Crystal & Method & Remark & n-type barrier height [eV] \\
\hline
monolayer ZrS2 on Ir(100) & ML-r²SCAN+rVV10 with HSE06 band edges & this method failed a lab check & 0.75 \\
Cd(10-10)–single-layer SnS interface & ML-r²SCAN+rVV10 with HSE06 band edges & this method failed a lab check & 0.84 \\